Sn₂GaAlO₄F₂ (P1̄), gallium vacancy (VGa), optimal growth conditions for forming the defect by ML-r2SCAN with HSE06 band edges (remark: further charges may be stable) => defect formation energy E^f for a mid-gap Fermi level 3.48 eV
Cu₃MgY₄O₈ (Pnma), fluorine interstitial (Fᵢ), optimal growth conditions for forming the defect by ML-r2SCAN with HSE06 band edges (remark: further charges may be stable) => defect formation energy E^f for a mid-gap Fermi level 0.29 eV
CoBe₃Se₄ (P4̄3m), native cobalt interstitial (Coᵢ), optimal growth conditions for forming the defect by ML-r2SCAN with HSE06 band edges (remark: further charges may be stable) => defect formation energy E^f for a mid-gap Fermi level 2.57 eV
ScNaS₂ (R3̄m), nickel interstitial (Niᵢ) by an ML model of the study of a defect (r2SCAN+rVV10, against HSE06's band edges) (remark: further charges may be stable) => ΔH_f of the defect at E_F = E_VBM + E_g/2 in its most favorable growth limit 1.28 eV
Mg₅SeS₄ (I4/mmm), nitrogen substitutional on sulfur (NS), optimal growth conditions for forming the defect by ML-r2SCAN with HSE06 band edges (remark: further charges may be stable) => defect formation energy E^f for a mid-gap Fermi level 1.09 eV
Ti₂Sr₃O₇ (Fmm2), native oxygen interstitial (Oᵢ), optimal growth conditions for forming the defect by ML-r2SCAN with HSE06 band edges (remark: further charges may be stable) => defect formation energy E^f for a mid-gap Fermi level 1.94 eV
Al₁₄Ca₁₁O₃₂ (C2), thulium substitutional on calcium (TmCa), optimal growth conditions for forming the defect by ML-r2SCAN with HSE06 band edges (remark: further charges may be stable) => defect formation energy E^f for a mid-gap Fermi level -1.26 eV
Ga4SnSb2Te (I-42m), interstitial H by an ML model of the study of a defect (r2SCAN+rVV10, against HSE06's band edges) (remark: further charges may be stable) => ΔH_f of the defect at E_F = E_VBM + E_g/2 in its most favorable growth limit 1.76 eV
NbTaBaO₆ (P3), tantalum vacancy (VTa), optimal growth conditions for forming the defect by ML-r2SCAN with HSE06 band edges (remark: further charges may be stable) => defect formation energy E^f for a mid-gap Fermi level 4.90 eV
Rb3GaSb2 (Ibam), interstitial Cu by an ML model of the study of a defect (r2SCAN+rVV10, against HSE06's band edges) (remark: further charges may be stable) => ΔH_f of the defect at E_F = E_VBM + E_g/2 in its most favorable growth limit 0.88 eV
BaMn7Ga7Se3S14 (P-1), Ti on Mn's site, in the growth that favours it most by ML-r2SCAN with HSE06 band edges (remark: further charges may be stable) => defect formation energy E^f for a mid-gap Fermi level 1.09 eV
MnGeI4 (I41/a), interstitial Mn, in the growth that favours it most by ML-r2SCAN with HSE06 band edges (remark: further charges may be stable) => defect formation energy E^f for a mid-gap Fermi level 1.70 eV
Mg8B5N10I (Imma), Cu on Mg's site, in the growth that favours it most by ML-r2SCAN with HSE06 band edges (remark: further charges may be stable) => defect formation energy E^f for a mid-gap Fermi level 2.59 eV
germanium selenide (GeSe) (Pnma), antisite germanium on the selenium sublattice (GeSe), optimal growth conditions for forming the defect by ML-r2SCAN+rVV10 with HSE06 band edges (remark: further charges may be stable) => defect formation energy E^f for a mid-gap Fermi level 1.62 eV
Zn2TeSe (P-4m2), Li on Zn's site by an ML model of the study of a defect (r2SCAN+rVV10, against HSE06's band edges) (remark: further charges may be stable) => ΔH_f of the defect at E_F = E_VBM + E_g/2 in its most favorable growth limit -0.01 eV
Zn₃TeS₂ (Cc), arsenic substitutional on tellurium (AsTe) by an ML model of the study of a defect (r2SCAN, against HSE06's band edges) (remark: further charges may be stable) => ΔH_f of the defect at E_F = E_VBM + E_g/2 in its most favorable growth limit 0.17 eV
lutetium niobate (LuNbO₄) (C2/c), arsenic substitutional on oxygen (AsO), optimal growth conditions for forming the defect by ML-r2SCAN with HSE06 band edges (remark: further charges may be stable) => defect formation energy E^f for a mid-gap Fermi level 3.51 eV
TlAgTe (Pnma), Pb on Tl's site, in the growth that favours it most by ML-r2SCAN+rVV10 with HSE06 band edges (remark: further charges may be stable) => defect formation energy E^f for a mid-gap Fermi level 0.63 eV
Na4ZnP2 (P-43m), Mg on Na's site, in the growth that favours it most by ML-r2SCAN+rVV10 with HSE06 band edges (remark: further charges may be stable) => defect formation energy E^f for a mid-gap Fermi level 0.40 eV
Ga₂GeTe (I4̄2d), antisite germanium on the gallium sublattice (GeGa), optimal growth conditions for forming the defect by ML-r2SCAN+rVV10 with HSE06 band edges (remark: further charges may be stable) => defect formation energy E^f for a mid-gap Fermi level 1.02 eV
PdK₂O₂ (Immm), oxygen vacancy (VO), optimal growth conditions for forming the defect by ML-r2SCAN with HSE06 band edges (remark: further charges may be stable) => defect formation energy E^f for a mid-gap Fermi level 1.46 eV
ZnLu₂O₄ (Pmc2₁), nitrogen substitutional on oxygen (NO), optimal growth conditions for forming the defect by ML-r2SCAN with HSE06 band edges (remark: further charges may be stable) => defect formation energy E^f for a mid-gap Fermi level 2.68 eV
Ba₂O₂F₂ (P2₁/c), hafnium substitutional on oxygen (HfO), optimal growth conditions for forming the defect by ML-r2SCAN with HSE06 band edges (remark: further charges may be stable) => defect formation energy E^f for a mid-gap Fermi level 5.67 eV
YSr₄CsAs₄ (P2₁/m), aluminum substitutional on arsenic (AlAs), optimal growth conditions for forming the defect by ML-r2SCAN with HSE06 band edges (remark: further charges may be stable) => defect formation energy E^f for a mid-gap Fermi level 2.13 eV